Q: What does ML-r²SCAN give for ZnCo3Fe2 (space group Cmmm, No. 65)?
A: The plasma frequency is 5.9 eV.